Surrogate-model predictions

β-Si3N4, Li_Si-S_N complex by ML-predicted HSE06 (remark: shallow levels aren't counted) -> +1/0 ionization level above the VBM 0.69 eV
Hf0.5Zr0.5O2 in hafnia's polar orthorhombic form, with Hf and Zr in alternate (001) planes, Br occupying one O site with one Ta atom in place of a host Hf atom as its nearest neighbour by ML-HSE06 -> charge-conserving binding energy for Br_O(-1) + Ta_Hf(-1) → Br_O–Ta_Hf(-2) 1.07 eV